Estimates from a network trained on simulations for known or invented materials.

Crystal & Symmetry & Case & Method & Remark & Result \\
\hline
zirconium lanthanum strontium oxide glass (La/(Zr+La+Sr) = 0.1, Sr/(Zr+La+Sr) = 0.09) & - & - & ML-r2SCAN meta-GGA & a learned potential made the glass & static dielectric constant 22.7 \\
CuZn(110) on LaInO3(001) (orthorhombic perovskite structure) & - & - & ML-r2SCAN+rVV10 with HSE06 band edges & - & φ$_{Bn}$ 1.60 eV \\
La$_4$Zn$_8$Te$_4$Rh$_7$ & I4/mmm, tetragonal & - & ML-DFT (PBEsol) & - & bulk modulus B$_0$ 96 GPa \\
cerium chromium germanide (CeCrGe$_3$) & P6$_3$/mmc, hexagonal & (0001) surface plane & ML-r2SCAN meta-GGA & - & adsorption energy of CO calculated with the r²SCAN functional -1.32 eV \\
nickel orthovanadate & Cmce, orthorhombic & neutral vacant oxygen site (Va$_\text{O}$), O-rich & ML-r2SCAN meta-GGA & - & energy of formation 4.84 eV \\
SbNSe & C2/m & interstitial N & ML-HSE06 hybrid DFT & further charges may be stable & transition level ε(1+/0) measured from the VBM 0.41 eV \\
CaMgCo3Pd3 & R3m & - & ML-DFT (PBEsol) & - & estimated electronic band gap 0.00 eV \\
Y-Al-O-N glass (cation ratio Y:Al = 72:28, N/(N+O) = 0.42) & - & - & ML-r2SCAN+rVV10 & a learned potential made the glass & mass per unit volume 4.65 g/cm³ \\